{"formula": "SrTe2", "sg": "I4/mcm", "case": "at 300 K", "xc": "ML-r2SCAN+rVV10", "C_V [MJ/(m³ K)]": 1.19}
{"formula": "Zr3Mn4Br3Cl18", "sg": "C2", "xc": "ML-r2SCAN+U+rVV10", "saturation magnetic polarisation J_s [T]": 0.174}